Neither calculated nor measured, every value below is a machine-learned model's estimate of what the named method would find. Some random noise has been added.

In this work, the association energy for neutral defects (> 0 is attractive) for Li_C-N_i in C (#227) at the surrogate DFT-HSE06 level is 7.51 eV.
The value we adopt for the surrogate DFT-HSE06 binding energy Eb for neutral pair from neutral constituents (energy released on pairing) of a substitutional Na impurity at the In site adjacent to Nb in an interstitial position (Na_{In}–Nb_{i}) in zincblende indium(III) phosphide (F-43m, #216) is about 2.55 eV.
Note on S on N's site next to Zn on B's site in h-BN (P63/mmc): Eb for neutral defects (positive if bound) with surrogate DFT-HSE06 is 6.0 eV.
The predicted binding energy (neutral pair from neutral constituents, positive = bound) for the Te_O–As_O pair in cuprite dicopper oxide, using surrogate DFT-HSE06, is about 0.31 eV.
The table lists the surrogate DFT-HSE06 binding energy Eb (neutral defects, positive means attraction) for Bi on O's site next to interstitial O in Cu2O (Pn-3m) as 0.9 eV.
Note that the surrogate DFT-HSE06 binding energy (positive if they attract) (between neutral defects) for the complex formed by a Ti-on-Zn substitution and a Zn vacancy defect in SeZn is about 3.3 eV.
The surrogate DFT-HSE06 number for the binding energy E_b for neutral defects (positive = bound) of Te on P's site next to interstitial Zr in zinc-blende GaP (F-43m) is 0.0 eV.
